Surrogate-model predictions (not simulated directly).

ML-r2SCAN+U run on NaCd4(AsO4)3 in C2/c, monoclinic finished: ΔEf = -1.6 eV atom⁻¹
ML-GGA-PBEsol run on Cs2BaHf2O6 in I4/mmm finished: shear modulus = 33 GPa
ML-r²SCAN run on Mg3In3Sn in P63/m, hexagonal finished: plasma frequency = 6.3 eV
ML-r2SCAN+rVV10 run on NaInAlSbN4 in P-1, triclinic finished: ΔEf = -0.4 eV atom⁻¹
ML-HSE run on Ca3Be3S2O12 in Pmc21, orthorhombic finished: estimated energy band gap = 7.3 eV
ML-r2SCAN with HSE06's shift run on amorphous Al11.3Sn9.8Si8.4In6.9O63.6 (remark: a learned potential made the glass; this method failed a lab check) finished: estimated Tauc optical gap = 3.5 eV
ML-r2SCAN+rVV10 run on Sr2TmNbO6 in Imm2, orthorhombic, (010) slab finished: E_surf = 1.4 J m-2
ML-r2SCAN+rVV10 with HSE06 band edges run on BaSe(100) grown on InS(100), lattice match 2 finished: Ev(BaSe) - Ev(InS) = 1.4 eV
ML-r2SCAN+U run on Ac2ZnTiO6 in C2/m, monoclinic finished: estimated energy band gap = 3.4 eV
ML-r²SCAN run on SnCuP2 in Pnma, orthorhombic finished: ΔEf = 0.0 eV atom⁻¹
ML-r²SCAN run on Sr4OCl6 in P63mc, hexagonal, calculated at 300 K finished: phonon thermal conductivity of the isotopically pure crystal = 1.0 W m-1 K-1
ML-r²SCAN run on RbPSeO6 in P312, trigonal finished: estimated energy band gap = 3.6 eV